Neural-network predictions for materials that may not exist (not calculations):

Ba8CS6 (Fm-3m), interstitial S by ML-DFT-HSE06 (remark: further charges may be stable) → (+1/0) level relative to the valence band maximum 0.26 eV
Imm2 Cu2GeTe3(010) on F-43m InP(100), fit 2 by ML-r2SCAN+rVV10 with HSE06 band edges (remark: this method failed a lab check) → Schottky barrier height for electrons 0.51 eV